Neural-network predictions for known or invented materials.

Within ML-r2SCAN+rVV10, a neutral vacancy on the tellurium sublattice (VTe) in Cu₂Rh₇Sb₉Sr₉Te₆ in R-3m, rhombohedral (Te-rich) is found to have a formation energy of 3.24 eV. A neutral C vacancy in PaMn4C4 in I4/m (C-rich) was studied in ML-DFT (r2SCAN), where its formation energy equals 1.14 eV. Within ML-DFT (r2SCAN), a neutral vacancy on the copper sublattice (VCu) in Cu₃Sn in Pmmn, orthorhombic (Cu-rich) is found to have a formation energy of 0.23 eV. Within ML-DFT (r2SCAN), a neutral vacancy on the selenium sublattice (VSe) in K₂MgSe₄Sn in I-42m, tetragonal (Se-rich) is found to have a formation energy of 2.04 eV. A neutral vacancy on the lanthanum sublattice (VLa) in CoLaSn₃ in Pm-3n, cubic (La-rich) was studied in ML-DFT (r2SCAN), where its formation energy equals 2.83 eV. A neutral vacancy on the nitrogen sublattice (VN) in Be₂Fe₂Ge₂N in C2/m, monoclinic (N-rich) was studied in ML-DFT (r2SCAN), where its formation energy equals 2.12 eV. A neutral vacancy on the gold sublattice (VAu) in Au₃NiPd₂Zn₄ in I4/mmm, tetragonal (Au-rich) was studied in ML-DFT (r2SCAN), where its formation energy equals 0.75 eV. Within ML-DFT (r2SCAN), a neutral vacancy on the sulfur sublattice (VS) in CaZrS₃ (calcium zirconium sulfide) in R-3, rhombohedral (S-rich) is found to have a formation energy of 4.46 eV. Within ML-DFT (r2SCAN), a neutral vacancy on the calcium sublattice (VCa) in CaIn₂Pd in Cmcm, orthorhombic (Ca-rich) is found to have a formation energy of 2.45 eV. A neutral vacancy on the vanadium sublattice (v_V) in N₅V₆ in P3₁12, trigonal (V-rich) was studied in ML-DFT (r2SCAN), where its formation energy equals 2.22 eV. Within ML-DFT (r2SCAN), a neutral vacancy on the silver sublattice (VAg) in AgAlCo₂In₃Ti₄ in C2, monoclinic (Ag-rich) is found to have a formation energy of 0.91 eV. A neutral vacancy on the molybdenum sublattice (VMo) in In₂Mo₃O₁₂ (indium(III) molybdate) in P-42₁m, tetragonal (Mo-rich) was studied in ML-DFT (r2SCAN), where its formation energy equals 11.90 eV. A neutral vacancy on the nickel sublattice (VNi) in As₂Ni₂Sr in P4/nmm, tetragonal (Ni-rich) was studied in ML-DFT (r2SCAN), where its formation energy equals 0.45 eV. A neutral vacancy on the copper sublattice (VCu) in Cu₃ScTi₂ in P6₃/mmc, hexagonal (Cu-rich) was studied in ML-DFT (r2SCAN), where its formation energy equals 1.51 eV. Within ML-DFT (r2SCAN), a neutral Ge vacancy in Y4PdGe3 in Pmm2 (Ge-rich) is found to have a formation energy of 2.58 eV. A neutral vacancy on the oxygen sublattice (VO) in Au₃O₁₉Pa₇ in P6₃/m, hexagonal (O-rich) was studied in ML-DFT (r2SCAN), where its formation energy equals 3.29 eV. Within ML-DFT (r2SCAN), a neutral vacancy on the nitrogen sublattice (VN) in AsMg₃N in Pm-3m, cubic (N-rich) is found to have a formation energy of 4.27 eV. Within ML-r2SCAN+U, a neutral vacancy on the oxygen sublattice (v_O) in CoMg₂O₈V₂ in Cmce, orthorhombic (O-rich) is found to have a formation energy of 5.22 eV. Within ML-DFT (r2SCAN), a neutral S vacancy in MgCd2Se2S in Cmc21 (S-rich) is found to have a formation energy of 3.45 eV. A neutral vacancy on the barium sublattice (VBa) in Ba₃FeLa₉O₁₈ in P6₃/m, hexagonal (Ba-rich) was studied in ML-DFT (r2SCAN), where its formation energy equals 7.37 eV. A neutral vacancy on the oxygen sublattice (VO) in LiBiO₃ (lithium bismuthate) in R-3, rhombohedral (O-rich) was studied in ML-DFT (r2SCAN), where its formation energy equals 1.33 eV. Within ML-r2SCAN+rVV10, a neutral vacancy on the cesium sublattice (VCs) in CsDyRaTe₃ in P2/m, monoclinic (Cs-rich) is found to have a formation energy of 3.17 eV. A neutral O vacancy in AlAsO4 in P3221 (O-rich) was studied in ML-hybrid DFT (HSE06), where its formation energy equals 3.04 eV. Within ML-DFT (r2SCAN), a neutral vacancy on the yttrium sublattice (VY) in Sr₃YZn₄ in P4/mmm, tetragonal (Y-rich) is found to have a formation energy of 1.99 eV. Within ML-r2SCAN+rVV10, a neutral vacancy on the potassium sublattice (VK) in CsGeKTe₃ in Cmcm, orthorhombic (K-rich) is found to have a formation energy of 3.12 eV. Within ML-r2SCAN+rVV10, a neutral vacancy on the chlorine sublattice (VCl) in Bi₂ClSe in P2, monoclinic (Cl-rich) is found to have a formation energy of 2.25 eV. A neutral vacancy on the oxygen sublattice (VO) in Ba₃InO₉Sb₂ in P-3m1, trigonal (O-rich) was studied in ML-DFT (r2SCAN), where its formation energy equals 3.20 eV. A neutral vacancy on the lanthanum sublattice (VLa) in La₆Ni₂Pd in Immm, orthorhombic (La-rich) was studied in ML-DFT (r2SCAN), where its formation energy equals 1.38 eV. Within ML-DFT (r2SCAN), a neutral vacancy on the sulfur sublattice (VS) in CuS₂ (copper disulphide) in Pa-3, cubic (S-rich) is found to have a formation energy of 0.47 eV. Within ML-DFT (r2SCAN), a neutral vacancy on the fluorine sublattice (VF) in F₇FrHI in P-1, triclinic (F-rich) is found to have a formation energy of 3.18 eV. Within ML-hybrid DFT (HSE06), a neutral vacancy on the selenium sublattice (VSe) in AgSe₂Y in I4₁md, tetragonal (Se-rich) is found to have a formation energy of 2.76 eV. Within ML-DFT (r2SCAN), a neutral vacancy on the oxygen sublattice (v_O) in CaCuO₇V₂ in P2₁/c, monoclinic (O-rich) is found to have a formation energy of 3.10 eV.